Estimates, from a fitted model

Columns: ML-estimated band gap E_g [eV]; ML-estimated Young's modulus [gigapascals]; ML-estimated volume per atom [Å³]; ML-estimated melting temperature [K]
LiLaAg6Se2S3 1.22 47 21 1238
Li6LaMnS4 2.04 80 16.7 1422
Ca2GaPO6 5.88 190 11.0 1781
OsAsSe 0.99 260 17.5 1665
Rb0.42K0.58InSe2 2.46 30 32 1046
N3Ba10Cl3O13 3.16 50 20 1409
NaIn3Sb2Te2 0.80 28 34 872
BaSr4Yb2O8 4.06 140 16.2 2329
V4Tl2O13 2.40 78 13.3 1036
K3Sr3AlAs4 1.36 40 31 1362
SiSe4CdAg2 2.01 41 25 1115
Cu0.78In0.43Ga0.57Se2 1.32 66 23 1238
Cu2ZnSn0.2Si0.8S4 2.52 90 18.6 1348
La2CuS3.4Se0.6 2.03 90 22 1593
CaTiHgS4 2.06 54 23 1164
Au2ClInS4 1.62 35 23 817
Bi0.96Sb1.04Te2S 0.29 49 30 900
RbCu0.92Co0.08ZrO3 2.68 90 16.4 1527
Ba2Al2S5 4.12 54 26 1521
CsTeI3 1.40 15 46 703
RbEuPSe4 1.93 25 30 989
RbCu3Se2 1.20 41 21 1085
Zn5InSe 0.95 74 20 833
La4CoSb2S10 1.14 68 23 1430
RbSnAuS3 2.36 24 28 890
Ca2MgSO6 6.72 150 11.5 1711
CaGeN2 3.71 160 13.2 1812
AlNbNi2O6 2.95 240 10.0 1969
K2Ga3AgSe6 1.94 36 27 1040
Cu1.3Ni0.7O 1.46 90 11.4 1287
Yb0.4Lu0.6VO4 3.62 150 12.9 2073
Ba28H16F6PSe4 1.71 35 29 1138